Estimates, from a fitted model

Columns: ML-estimated band gap [eV]; ML-estimated highest Γ-point phonon frequency [cm⁻¹]; ML-estimated temperature of fusion [kelvin]; ML-estimated bulk modulus [GPa]
La2FeNiO6 1.01 630 1900 153
BaZn6As3Br5 2.35 260 1100 30.6
Tl2In3PS8 2.41 540 970 27.3
MgGe0.75Si0.25O3 (R-3) 6.00 880 1700 179
CaSi7N10 (Pc) 4.62 1100 2000 177
Ir2Li6Se7 0.60 330 1000 38.8
Cs3Bi1.78Sb0.22Br9 2.55 200 960 12.7
BaMo0.6Cr0.4O4 3.20 970 1500 58
K7GeSe5I (F-43m) 2.35 270 1000 17.8
ZrW1.8Te0.2O8 3.85 1000 1700 83
CsMo3P3O16 1.88 1200 1100 39.0
KSiNaO3 6.12 980 1300 57
Ni0.25Cu0.75Re2O8 2.41 1100 980 33.2
Cs1.98Rb0.02O2 2.84 760 840 25.4
GaSe0.2Te0.8 1.54 290 1100 34.7
Be0.85Zn0.15B2C2 1.83 1300 2100 172
CuBr0.75Tl0.25 1.98 200 760 27.1
In1.8Tl0.2Bi3Se7I 1.17 190 1000 33.5
Sr0.1Ca0.9FeO2 2.22 650 1800 100
SNi(SrN)4 0.89 970 1400 62
Sr2SbN3 1.82 760 1500 84
HgS0.92Se0.08O2 3.00 970 750 36.1
Cs0.9K0.1MgCl3 8.37 360 810 20.6
Sc0.8Lu0.2I3O9 4.40 820 890 37.2
Ni0.12Co0.88Cr2O4 2.76 690 2300 203
LaGdV2O8 3.48 890 1900 111
Ba2NaCu3Se5 0.42 260 1200 42.2
Al4Pb0.08Sn0.92C4 1.80 860 1700 148
BaHgSiTe4 1.61 380 1000 23.5
Cu11As6O26 2.62 920 1200 62
Tl2Te2.7Se0.3 0.51 170 650 23.9
Rb0.22Cs1.78Cr2O7 2.34 990 740 18.4